compound; space group; system; method; remark; result
interface of AgNbxSb1−xO3 (x = 0.75) with BiAlxSc1−xO3 (x = 0.25), coherently strained to (001)-oriented AgNbO3; -; -; an ML model of a dielectric-dependent hybrid + spin-orbit coupling; this method failed a lab check; Ec(BiAl0.25Sc0.75O3) - Ec(AgNb0.75Sb0.25O3) 1.19 eV
Ni2MnTe6; C2/m, no. 12; -; ML-r2SCAN+rVV10; -; B0 37.8 GPa
CaHgP4N6O3; P-1, no. 2; -; ML-r2SCANh; -; predicted bandgap energy 3.72 eV
K2Rh(SO4)2·6H2O; P21/c, no. 14; -; ML-DFT-r2SCAN; -; G 11.2 GPa
Ca7Mn(O2)8; P1; (110) surface, from the bulk band edges; ML-DFT-HSE06; -; ionisation energy 5.52 eV
Hf (hafnium metal); P63/mmc, no. 194; isolated Sc impurity; ML-DFT-r2SCAN; -; heat of solution with respect to the pure elemental solute 0.02 eV
monolayer ZrS2 on Td-WTe2; -; -; ML-r2SCAN+rVV10 with HSE06 band edges; this method failed a lab check; n-type barrier height 0.26 eV
Tl2HfO3(100) slab; Cmc21, no. 36; -; an ML model of the study of adsorption in HSE06+D4 (starting from r2SCAN's structures); -; HSE06-D4 Ead of O 2.89 eV